Machine-learning estimates, not calculations

2H-WS2 [P63/mmc], nearest-neighbor pair of interstitial Li and Mg in place of one W atom by estimated HSE06 -> binding energy (positive if they attract) (Mg_W(-2) + Li_i(+1) → Mg_W–Li_i(-1)) 1.18 eV
sapphire (Al2O3), Br substituting for O in the first coordination shell of the Fe_Al substitutional defect by ML-estimated HSE06 -> complex binding energy with E_F at the conduction band's bottom 1 eV